# Approximate values from a learned model for real and hypothetical materials

We ran ML-r2SCAN on the (010) surface of CdTi₃S (space group No. 63) and found that its γ_surf is 1.46 J m-2.